Properties predicted by machine learning for real and hypothetical materials

MgN3 [P6] | ML-r2SCANh, of the electrons alone, at long wavelengths | birefringence: 0.603
cubic Ca2Si12Ge5 [Fm-3m, No. 225] | ML-r2SCAN, of the electrons alone, at long wavelengths | birefringence: 0.015
triclinic TeMoO6 [P-1, No. 2] | ML-r2SCAN+U, of the electrons alone, at long wavelengths | birefringence: 0.202
hexagonal gallium aluminum phosphide GaAl2P3 [P62, No. 171] | ML-r²SCAN | birefringence: 0.014
triclinic SrSc2(SO3)4 [P-1, No. 2] | ML-r²SCAN | birefringence: 0.107
rhombohedral BaP14Os3RuPt4 [R-3, No. 148] | ML-r²SCAN | birefringence: 0.113
orthorhombic Mn2HfTeO8 [Cccm, No. 66] | ML-HSE | birefringence: 0.279
Cu11Ge6O26 [P-1] | ML-HSE | birefringence: 0.691
cubic rubidium copper oxide Rb2Cu2O3 [I213, No. 199] | ML-HSE | birefringence: 0.018
monoclinic strontium zirconium chromium oxide Sr5Zr6CrO20 [C2/m, No. 12] | ML-HSE | birefringence: 0.075
rhombohedral barium zirconium selenide Ba6ZrSe8 [R3, No. 146] | ML-HSE | birefringence: 0.016
LaInSe2 [Fd-3m] | ML-HSE | birefringence: 0.000